Machine-learning estimates, not calculations

Pm-3m LuMg (111) on Pnma Ca2Sn (100) was studied in surrogate r²SCAN+rVV10 (remark: this method failed a lab check: work of separation), where its work of separation equals 1.6 J/m². Within surrogate r²SCAN+rVV10, P4/mmm MnPt (110) on Im-3m Mo (110) is found to have a work of separation of 4.4 J/m². I4/mmm TiAl3(101) on P63/mmc Mg(10-11) was studied in surrogate r²SCAN+rVV10, where its work of separation equals 2.1 J/m². Pm-3m LaB6(111) on P63/mmc K3Sb(0001) was studied in surrogate r²SCAN+rVV10 (remark: this method failed a lab check: work of separation), where its work of separation equals 1 J/m². Within surrogate r²SCAN+rVV10, Pm-3m LuPd (110) on Fm-3m LaMg3 (110) is found to have a work of separation of 1.9 J/m². Pm-3m MgAg (110) on Fm-3m HgF2 (110) was studied in surrogate r²SCAN+rVV10 (remark: this method failed a lab check: work of separation), where its work of separation equals 3.8 J/m². Within surrogate r²SCAN+rVV10, I4/mcm Mo5Si3 (101) on Pm-3m ErMg (111) is found to have a work of separation of 3.4 J/m². Within surrogate r²SCAN+rVV10, Mo2N (101) with a Nb (110) overlayer (remark: this method has passed no lab check, and failed one on pairs that react) is found to have a work of separation of 4.7 J/m². I4/mcm Hf2Si (101) on P-6m2 MoP (10-11) was studied in surrogate r²SCAN+rVV10, where its work of separation equals 4.1 J/m². Im-3m W (110) on Pa-3 MgSe2 (100) was studied in surrogate r²SCAN+rVV10 (remark: this method failed a lab check: work of separation), where its work of separation equals 2.6 J/m². Within surrogate r²SCAN+rVV10, HfSiO4 (100) with a La (111) overlayer (remark: this method failed a lab check: a work of adhesion's change between two substrates) is found to have a work of separation of 1.5 J/m². Within surrogate r²SCAN+rVV10, I4/mmm In(110) on Pm-3n V3Sb(110) is found to have a work of separation of 3.3 J/m². Within surrogate r²SCAN+rVV10, LiNbO3 (11−20) with a Pd (001) overlayer (remark: this method failed a lab check: a work of adhesion's change between two substrates) is found to have a work of separation of 1 J/m². Fm-3m KCl (100) on P-31m CdAs2O6 (10-10) was studied in surrogate r²SCAN+rVV10, where its work of separation equals 0.4 J/m². Im-3m Mo (110) on I-4 ZnGa2S4 (100) was studied in surrogate r²SCAN+rVV10 (remark: this method failed a lab check: work of separation), where its work of separation equals 2.1 J/m². Within surrogate r²SCAN+rVV10, Im-3m V (100) on P-3m1 MgCl2 (0001) (remark: this method failed a lab check: work of separation) is found to have a work of separation of 0.3 J/m². Within surrogate r²SCAN+rVV10, I-42d CuInSe2(110) on R-3m RbTmS2(10-14) is found to have a work of separation of 0.5 J/m². Within surrogate r²SCAN+rVV10, Pm-3m NbRh3 (100) on I41md NbAs (103) is found to have a work of separation of 3.4 J/m². Within surrogate r²SCAN+rVV10, R32 Ni3Se2 (11-20) on I-42m Cu2HgSiTe4 (110) (remark: this method failed a lab check: work of separation) is found to have a work of separation of 1.3 J/m². Fm-3m Cu (111) on Fm-3m Co2FeAl (100) was studied in surrogate r²SCAN+rVV10, where its work of separation equals 3.5 J/m². Fm-3m VN (100) on I4/mmm TiGa3 (112) was studied in surrogate r²SCAN+rVV10, where its work of separation equals 1.6 J/m². Fd-3m HfMo2 (110) on Fm-3m Au (111) was studied in surrogate r²SCAN+rVV10, where its work of separation equals 4.1 J/m². Within surrogate r²SCAN+rVV10, Na(110) on AlF3(01−12) (rhombohedral trifluoride structure) (remark: this method failed a lab check: a work of adhesion's change between two substrates) is found to have a work of separation of 0.7 J/m². Within surrogate r²SCAN+rVV10, Fd-3m ZnGa2O4 (110) on Fd-3m Mg2GeO4 (110) is found to have a work of separation of 4.3 J/m².